Rough figures, taken from calculations and perturbed at random.

In this work, the E_bind (> 0 is attractive) for neutral defects for a complex of As on a lattice site and B on a lattice site in C (#227) at the approximate HSE06 level is about 5.96 eV.
Entry for a P63/mmc K3As(10-10)/Imma Zn2SnO4(011) [spinel (111)] stack: approximate r2SCAN+rVV10 work of separation W_sep = about 1.9 J m-2.
Going by approximate r2SCAN, the upper bound on the 3D migration barrier for N hopping between interstitial positions in ordered In0.5Ga0.5As (#115, ordered zinc-blende, net charge 0, unpaired electrons: 1) (remark: In r2SCAN, at the highest saddle, a mostly filled level lies 0.45 eV above the host's conduction edge, so with that method's gap the defect may not hold this charge there) should be about 2.1 eV.
Evaluating the ΔE_c (film relative to the substrate) for R-3m AgScO2(01-12)/I4/mmm Rb2CaH4(001) with approximate r2SCAN+rVV10 with HSE06 band edges gives -1.33 eV.
Within approximate r2SCAN, the unrelaxed work of separation for Pt on amorphous Al2O3 (remark: a learned potential made the glass) comes to about 1.3 J m-2.
Entry for a complex of Ca at the Hf position and Sr at the Hf position in monoclinic HfO2 (#14) (remark: the host may rearrange around Ca_Hf–Sr_Hf(0); the host may rearrange around Ca_Hf(0); the host may rearrange around Sr_Hf(0)): approximate HSE06 E_bind (> 0 is attractive) for neutral defects = about 0.9 eV.
The metastable (+4/+3) level relative to the valence band maximum that approximate r2SCAN assigns to a complex of C at the O position and N at the O position in bixbyite In2O3 is about 0.8 eV.
We consider Sc migration by the vacancy mechanism in InP (F-43m, zinc-blende, on In's site, paired with a vacancy of In, charge -3), for which the approximate r2SCAN maximum saddle-point energy of jumps in which the solute moves is about 1.35 eV.
Applied to a-Al0.9Lu0.1O1.5/GaN (remark: a learned potential made the glass; this method failed a lab check: barrier for electrons), approximate r2SCAN with hybrid band edges gives the ΔE_c (insulator relative to the semiconductor) as about 2.31 eV.
With exchange and correlation described by approximate HSE06, the migration energy barrier along the [0 0 1] direction for Al hopping between interstitial positions in TiO2 (#136, rutile, triply positive) is 0.10 eV.
Using approximate r2SCAN, we find that the unrelaxed work of separation for a crystalline Al3Ta electrode on a-ZrO2, with 7 interfacial O atoms per nm² (remark: a learned potential made the glass) is about 2.87 J m-2.
